This document contains no calculations or measurements, only machine-learned estimates of what each named method would give. Some random noise has been added.

Within ML-estimated r²SCAN, the dopant segregation energy (best interface site relative to the semiconductor interior, negative if the interface is preferred) for interstitial sulfur at the Nb/Si(100) interface (remark: an idealized interface) comes to -1.54 eV.
For reference, the ML-estimated HSE06 binding energy Eb for neutral pair from neutral constituents (energy released on pairing) for a pair made of a Mn interstitial and a native O interstitial (Mn_i–O_i) in rutile O2Sn is 2.50 eV.
We consider Ni on La's site next to interstitial Ti in rhombohedral LaAlO3 (R-3c), for which the ML-estimated HSE06 binding energy (> 0 is attractive) for neutral defects is 6.0 eV.
Applied to tellurium on a host lattice site at the plane of contact between V5Si3 and SiGe(110) (remark: an idealized interface), ML-estimated r²SCAN gives the segregation energy per dopant atom as about -2.0 eV.
ML-estimated r²SCAN | oxygen at an interstitial site at the junction of Ni3Ge (Cu3Au type) and Si(111) (remark: an idealized interface) | dopant segregation energy | 0.46 eV
Within ML-estimated HSE06, the association energy (positive = bound) for neutral pair from neutral constituents for Sc_Si–N_i in zinc-blende SiGe (an ordered alloy) comes to 1.5 eV.
In ML-estimated HSE06, the total vacancy-dopant binding energy associated with the C3AsV complex in Si (remark: all defects neutral) is 3.8 eV.
Using ML-estimated r²SCAN, we find that the segregation energy per dopant atom for the Pt_i defect at the Si(110) face beneath a layer of V3Sn (relaxed from COD 1540204) (remark: an idealized interface) is -2.3 eV.
For the work of separation (relaxed, with the impurity staying on whichever surface gives the lower energy) for Ta-terminated ε-TaN-structured TaN(0001) coated with Ag(111), with a sheet density of 1.3e15 carbon atoms per cm² at the boundary (remark: this method has passed no lab check, and failed one on pairs that react), the ML-estimated r²SCAN+rVV10 value is 1.2 J/m^2.
Based on ML-estimated r²SCAN, the relaxed interfacial work of separation for Re(0001) in contact with Pb-terminated PbTiO3(100) across an interface containing chromium at an areal density of 11.5 nm^-2 (remark: not checked against measurements) is estimated at about 2.4 J/m^2.
For one copper atom in an interstitial position at the plane of contact between CaGe and Si(100) (remark: an idealized interface), we find the ML-estimated r²SCAN best-site segregation energy (interface minus semiconductor interior) to be about -1.0 eV.
